Estimated by a model fitted to DFT

ML-estimated hybrid DFT (HSE06) gives vanadium at an interstitial site neighboring a La dopant on a Hf site in o-hafnium oxide [Pca2₁] (remark: shallow levels aren't counted) an ε(−1/−2) − E_v of 5.01 eV.

surrogate hybrid DFT (HSE06) predicts that an Al-site vacancy neighboring a Fe dopant on an Al site (VAl–FeAl) in theta-alumina (remark: shallow levels aren't counted) has an ε(+1/0) − E_v of 0.64 eV.